Estimated by a model fitted to DFT

According to ML-predicted DFT-HSE06, the Cu<sub>i</sub>–Cu<sub>i</sub> center in α-Al<sub>2</sub>O<sub>3</sub> [#167] (remark: shallow levels aren't counted) has a transition level above valence band (0/-2) of 7.74 eV.
At the ML-estimated DFT-HSE06 level, Be on Ga's site next to interstitial N in wurtzite GaN [P63mc] (remark: shallow levels aren't counted) shows a transition level above valence band (+1/0) of 1.03 eV.